Machine-learning estimates, not calculations

Zr (10-11) covered by Nb5Ge3 (110) | surrogate r2SCAN+rVV10 | ideal work of separation (W_sep) 3.72 J/m2